Estimates, from a fitted model

Columns: ML-estimated Poisson's ratio; ML-estimated thermal conductivity [W/(m K)]; ML-estimated thermal expansion coefficient [ppm/°C]; ML-estimated shear modulus [GPa]
CoCrRu = 0.28, 24.3, 10, 113
Sr7Co6 = 0.32, 2.18, 20, 9.5
FCl = 0.28, 1.77, 43, 4.94
Sm1.99Sb0.01Ru2O7 = 0.31, 3.60, 7.5, 79
SiO0.08C0.92 = 0.18, 85, 3.2, 163
Ti0.04Nb0.96C0.87 = 0.22, 39.0, 7.5, 188
La2HoTaO7 = 0.26, 1.10, 9, 77
Zr3SiC2 = 0.21, 27.8, 7.8, 123
C3Ge2S3Ti4 = 0.23, 16.4, 10, 79
Zn0.4Ni0.6 = 0.32, 70, 14, 61
H1.6Cl0.4 = 0.29, 2.92, 42, 2.51
Mn0.92Zn0.08O2 = 0.29, 9.3, 7.0, 78
Nb2MnCr = 0.34, 25.4, 7.7, 74
RuH10B6Br3 = 0.28, 2.04, 30, 7.9
Mg4ZrC4N = 0.23, 8.0, 10, 85
La0.49Pr2.51NbO7 = 0.27, 0.86, 10, 66